Approximate values from a learned model for known or invented materials:

With ML-DFT (r2SCAN), we obtain for rhombohedral FrLaSe₂ [R-3m] a modulus of elasticity in shear of 18 GPa.
With ML-DFT (r2SCAN), we obtain for tetragonal oxygen difluoride [I4/mcm] a modulus of elasticity in shear of 4.7 GPa.
With ML-r²SCAN+rVV10, we obtain for orthorhombic Sn₇In₃O₂ [Cmmm] a modulus of elasticity in shear of 12 GPa.
Calculations on rhombohedral Ba₂Mg₅NiPd [R3m] with ML-DFT-LDA yield a modulus of elasticity in shear of 14 GPa.
Calculations on triclinic K₈CaCdBr₁₂ [P1] with ML-r²SCAN+rVV10 yield a modulus of elasticity in shear of 8 GPa.
With ML-DFT (r2SCAN), we obtain for monoclinic Ba₅Ti₂N₆ [C2/c] a modulus of elasticity in shear of 25 GPa.
With ML-DFT (r2SCAN), we obtain for monoclinic PtSiP [P2₁] a modulus of elasticity in shear of 101 GPa.
With ML-r²SCAN+rVV10, we obtain for Rb2Sr2Ca5 [P4/nmm] a modulus of elasticity in shear of 5 GPa.
With ML-DFT (r2SCAN), we obtain for cubic Zn₄B₆O₁₂S [I-43m] a modulus of elasticity in shear of 93 GPa.
Calculations on Rb2CdZrSe4 [I-42m] with ML-r²SCAN+rVV10 yield a modulus of elasticity in shear of 11 GPa.
Calculations on rhombohedral La₃Hf₉Zr₃TiN₁₆ [R3m] with ML-DFT-LDA yield a modulus of elasticity in shear of 159 GPa.
With ML-DFT (r2SCAN), we obtain for EuOs4C4 [P42/n] a modulus of elasticity in shear of 105 GPa.